# ML estimates

When the single-layer BiOBr/Nb (110) interface is calculated with ML-r²SCAN+rVV10, the work per unit area to rigidly separate the interface is 0.7 J m-2.

When a-Si25.5La7B2.4O65.1 is calculated with ML-r²SCAN+rVV10 (remark: a learned potential made the glass), the energy of formation from the elements is -3.1 eV atom⁻¹.

When CaCdZn2Te4 (I-42m, #121) (temperature: 300) is calculated with ML-r²SCAN+rVV10, the isotopically pure average lattice thermal conductivity at room temperature (r2SCAN, BTE) is 1.6 W/m·K.

When Ni2Ag3Sn2 (Immm, #71) is calculated with ML-DFT-r2SCAN, the bulk modulus B_0 is 113 GPa.

When LaPt5 on Si(111), with segregated Se is calculated with ML-DFT-r2SCAN, the interfacial energy γ is -0.7 J m-2.

When Mg3Ti3Sb2I12 (P3m1, #156) is calculated with ML-r²SCAN+rVV10, the E_f is -0.9 eV atom⁻¹.

When KSF5 (Cc, #9) is calculated with ML-DFT-r2SCAN, the electron effective mass is 4 m0.

When Nb(110) on LiNbO3(11−20) (lithium niobate structure) is calculated with ML-r²SCAN+rVV10 with HSE06 band edges, the electron injection barrier is 0.8 eV.